Neural-network predictions for materials that may not exist (not first-principles results)

ML-r2SCAN+rVV10 with HSE06 band edges run on YNiSb (110) (F-43m) deposited on Cu3TaS4 (110) (P-43m) finished: valence offset (film less substrate) = 1.64 eV